Surrogate-model predictions

crystal, functional, remark, result
AlTaO4(010) covered by SiGe(110), ML-r2SCAN+rVV10, -, work of interfacial separation 0.7 J/m²
BaPd(010) covered by ScAl3(100), ML-r2SCAN+rVV10, -, work of interfacial separation 1.2 J/m²
Cmcm FeAl6(001) on Pnma Ni2Si(001), ML-r2SCAN+rVV10, -, work of interfacial separation 3.4 J/m²
Cmcm La3TaO7(001) on Fm-3m BaF2(110), ML-r2SCAN+rVV10, -, work of interfacial separation 0.9 J/m²
SrTiO3(110) covered by YF3(010), ML-r2SCAN+rVV10, -, work of interfacial separation 1.4 J/m²
Ca3SiO(100) covered by AlP(110), ML-r2SCAN+rVV10, -, work of interfacial separation 1.2 J/m²
P213 PtAl(100) on Pca21 ZrO2(110), ML-r2SCAN+rVV10, this method failed a lab check: work of separation, work of interfacial separation 1.7 J/m²
NbAu2(10-10) covered by Er(10-10), ML-r2SCAN+rVV10, -, work of interfacial separation 3.8 J/m²
Y(0001)/PbF2(111) interface, ML-r2SCAN+rVV10, this method failed a lab check: a work of adhesion's change between two substrates, work of separation (WoS) 2.7 J/m²
Mg2PN3(100) covered by Al4CO4(010), ML-r2SCAN+rVV10, -, work of interfacial separation 1 J/m²
K(110)/ScB2(10−11) interface, ML-r2SCAN+rVV10, "this method has passed no lab check, and failed one on pairs that react", work of separation (WoS) 0.9 J/m²
TiGe2(111) covered by PtSi(100), ML-r2SCAN+rVV10, -, work of interfacial separation 2.1 J/m²
TaS2(0001) covered by Pd2Si(0001), ML-r2SCAN+rVV10, -, work of interfacial separation 1.6 J/m²
AgAlTe2(110) covered by LaSb(100), ML-r2SCAN+rVV10, this method failed a lab check: work of separation, work of interfacial separation 0.7 J/m²
P21/c MoO2(10-1) on P-3m1 Ta2C(01-11), ML-r2SCAN+rVV10, -, work of interfacial separation 3 J/m²
Sr3P4(110) covered by LaSF(101), ML-r2SCAN+rVV10, -, work of interfacial separation 1 J/m²
AuZn(111) covered by CuAu3(110), ML-r2SCAN+rVV10, -, work of interfacial separation 2.6 J/m²
RbNdS2(10-11) covered by MgAl2C2(10-11), ML-r2SCAN+rVV10, -, work of interfacial separation 0.5 J/m²
BaS3(001) covered by Ca2ZnN2(001), ML-r2SCAN+rVV10, -, work of interfacial separation 0.5 J/m²
Ni3S2(01-12) covered by NbTe4(100), ML-r2SCAN+rVV10, -, work of interfacial separation 1.3 J/m²
MgAg(110) covered by TaP(101), ML-r2SCAN+rVV10, -, work of interfacial separation 2 J/m²
cubic ZrO2(111) covered by IrSi(010), ML-r2SCAN+rVV10, this method failed a lab check: work of separation, work of interfacial separation 1.7 J/m²
P21/c As2Se3(010) on Pmna PdP2O6(010), ML-r2SCAN+rVV10, -, work of interfacial separation 0.3 J/m²
K2PdCl4(201) covered by GeS(001), ML-r2SCAN+rVV10, -, work of interfacial separation 0.4 J/m²
HgCdO2(100) covered by Al2TiO5(011), ML-r2SCAN+rVV10, -, work of interfacial separation 0.9 J/m²
ScB2(10-11) covered by HfMo2(111), ML-r2SCAN+rVV10, -, work of interfacial separation 4.5 J/m²
SrNb4O6(001) covered by ScPt3(110), ML-r2SCAN+rVV10, -, work of interfacial separation 1.9 J/m²
Cc Cu2SiSe3(010) on I-42d CuGaS2(110), ML-r2SCAN+rVV10, -, work of interfacial separation 1.2 J/m²
RbNdSe2(10-11) covered by α-W(110), ML-r2SCAN+rVV10, this method failed a lab check: work of separation, work of interfacial separation 1.2 J/m²
Si(110) covered by Sr2Ru3O10(10-1), ML-r2SCAN+rVV10, this method failed a lab check: work of separation, work of interfacial separation 3.4 J/m²
Ag2BaSnSe4(010) covered by GaAs(111)A, ML-r2SCAN+rVV10, -, work of interfacial separation 1 J/m²
PbF2(111) covered by NdSe(100), ML-r2SCAN+rVV10, this method failed a lab check: work of separation, work of interfacial separation 1.1 J/m²